## melt-quenched amorphous Sn₀.₄₁In₀.₃₃Ge₀.₂₁Al₀.₀₅O₁.₈₁
ML-DFT (r2SCAN) results
remark: a learned potential made the glass
static relative permittivity ε_r: 13.7